| crystal | space group | system | method | remark | transition level ε(0/-) measured from the VBM [eV] |
|---|---|---|---|---|---|
| ZnBe₃Se₄ | P4̄3m | Zn-site Fe (Fe_Zn) | ML-r²SCAN with HSE06 band edges | further charges may be stable | 2.78 |
| AuGaZrO₄ | P1 | O-site N (N_O) | ML-hybrid DFT (HSE06) | further charges may be stable | 0.35 |
| Sr2ZnBiP | P21/m | Ta on Zn's site | ML-DD-RSH-CAM | further charges may be stable | 0.91 |
| Cs₃AuSi₄ | Pmmn | Cs vacancy defect (Vac_Cs) | ML-r²SCAN+rVV10 with HSE06 band edges | further charges may be stable | 0.12 |